Estimates, from a fitted model

For each compound: ML-estimated band gap [eV]; ML-estimated Debye characteristic temperature [K]; ML-estimated modulus of compression [GPa]; ML-estimated Young's modulus [gigapascals]; ML-estimated linear coefficient of thermal expansion [10⁻⁶/K]
NiLu2S4, 1.2 260 74 93 11.3
ScSe3Sm, 1.2 255 69 83 12.9
AuCrF3I, 2.0 176 31.6 39.2 14.6
Mg0.97Ba0.03Cu2SnS4, 1.7 302 66 66 8.9
FeSr2BO5, 2.4 443 109 129 10.6
Cu2MoO4, 2.4 270 69 50 10.2
LiNi4(BO3)3, 3.8 611 140 167 10.9
KGa3Te5 (space group R32), 1.4 152 19.1 27.8 19.8
Mg3Ga2Te3S12, 2.3 250 28.3 44.8 14.5
Pr0.9Y0.1ScO3, 5.6 525 175 222 8.6
Eu3BiBr3Cl6, 2.6 167 29.4 32.7 21.8
NaPrS2, 3.3 294 44.2 68 17.6
P2Hg3Se8, 1.9 154 28.3 34.1 16.0
GdV2BO8, 3.3 424 109 109 5.4
Ba6Si6H12O24, 6.9 369 56 70 16.4
PbI4O12 (space group P4/n), 3.3 211 33.9 43.6 25.3